Machine-learning estimates, not calculations

{"compound": "monoclinic hafnium(IV) oxide", "system": "Y substitutional on Hf neighboring a native O interstitial", "method": "ML-estimated HSE06", "E_bind (Y(Hf)′ + O(i)′′ → (Y(Hf)–O(i))′′′, energy released on pairing) [eV]": -0.07}